Surrogate-model predictions

At the ML-predicted r2SCAN+rVV10 level, Imma BaAg2(121) on F-43m ScNiBi(110) (remark: this method failed a lab check: work of separation) shows a work of separation (WoS) of 1.53 J m⁻².
At the ML-predicted r2SCAN+rVV10 level, Fd3̄m ScNi₂(111)/Pnma MoGe₂(100) shows a work of separation (WoS) of 3.55 J m⁻².
At the ML-predicted r2SCAN+rVV10 level, Pmmn TaNi₃(010)/P6₃/mmc CaIn₂P₂(101̄0) (remark: this method failed a lab check: work of separation) shows a work of separation (WoS) of 2.69 J m⁻².
According to ML-predicted r2SCAN+rVV10, Pm-3m PdCu3(100) on I4/mmm TiAl3(001) has a work of separation (WoS) of 4.7 J m⁻².
At the ML-predicted r2SCAN+rVV10 level, P4₂/mnm IrO₂(101)/R32 Ni₃S₂(101̄1) shows a work of separation (WoS) of 1.36 J m⁻².
According to ML-predicted r2SCAN+rVV10, Fm3̄m Co(111)/Fm3̄m NiSi₂(111) has a work of separation (WoS) of 3.47 J m⁻².
At the ML-predicted r2SCAN+rVV10 level, Cmcm HfSi₂(001)/R3̄m BaTiF₆(101̄0) (remark: this method failed a lab check: work of separation) shows a work of separation (WoS) of 0.68 J m⁻².
According to ML-predicted r2SCAN+rVV10, Pm3̄n W(110)/Pm3̄m Ni₃Si(110) has a work of separation (WoS) of 6.1 J m⁻².
According to ML-predicted r2SCAN+rVV10, Pm-3m YPd3(100) on Pnma CaH2(001) (remark: this method failed a lab check: work of separation) has a work of separation (WoS) of 1.84 J m⁻².
According to ML-predicted r2SCAN+rVV10, Fm-3m Ni(100) on P21/c MoO2(100) has a work of separation (WoS) of 2.27 J m⁻².
At the ML-predicted r2SCAN+rVV10 level, P6₃/mmc ZrNi₃(101̄1)/Pm3̄m ScPt(110) shows a work of separation (WoS) of 3.53 J m⁻².
At the ML-predicted r2SCAN+rVV10 level, P-4m2 HgCdTe2(100) [zincblende (110)] on Pbam Bi2Al4O9(100) shows a work of separation (WoS) of 0.24 J m⁻².
According to ML-predicted r2SCAN+rVV10, Pa3̄ ZnSe₂(110)/Pn3̄m Cu₂O(110) has a work of separation (WoS) of 1.18 J m⁻².
According to ML-predicted r2SCAN+rVV10, Fd3̄m MgRh₂O₄(110)/F4̄3m ScNiSb(110) has a work of separation (WoS) of 2.78 J m⁻².
At the ML-predicted r2SCAN+rVV10 level, Zn(0001) on PbWO₄(001) (remark: this method failed a lab check: a work of adhesion's change between two substrates) shows an interfacial cleavage energy of 0.45 J m⁻².
According to ML-predicted r2SCAN+rVV10, P63/mmc Hf2S(0001) on Cm ScAl3N4(010) [wurtzite (11-20)] (remark: this method failed a lab check: work of separation) has a work of separation (WoS) of 2.78 J m⁻².
According to ML-predicted r2SCAN+rVV10, Cmcm Nb₂B₃(010)/Amm2 La₄O₄Se₃(100) (remark: this method failed a lab check: work of separation) has a work of separation (WoS) of 1.58 J m⁻².
At the ML-predicted r2SCAN+rVV10 level, P6₃/mmc Ho(0001)/P6₃/mmc WS₂(0001) (remark: this method failed a lab check: work of separation) shows a work of separation (WoS) of 1.51 J m⁻².
According to ML-predicted r2SCAN+rVV10, Fm3̄m Ir₂P(100)/Fm3̄m InTe(100) has a work of separation (WoS) of 2.47 J m⁻².
At the ML-predicted r2SCAN+rVV10 level, Cd(0001) on VC(110) (rock salt structure) (remark: this method has passed no lab check, and failed one on pairs that react) shows an interfacial cleavage energy of 2.07 J m⁻².
According to ML-predicted r2SCAN+rVV10, Cmcm ZrSi(010)/Im3̄m Nb(110) has a work of separation (WoS) of 4.42 J m⁻².
According to ML-predicted r2SCAN+rVV10, P6/mmm LaGa₂(101̄1)/P6̄m2 WC(101̄0) has a work of separation (WoS) of 2.82 J m⁻².
According to ML-predicted r2SCAN+rVV10, I-43d Cu15Si4(110) on Pmmn CrSBr(001) (remark: this method failed a lab check: work of separation) has a work of separation (WoS) of 0.44 J m⁻².
At the ML-predicted r2SCAN+rVV10 level, P6/mmm MgB₂(101̄0)/Pnma Ca₂Ge(100) (remark: this method failed a lab check: work of separation) shows a work of separation (WoS) of 1.82 J m⁻².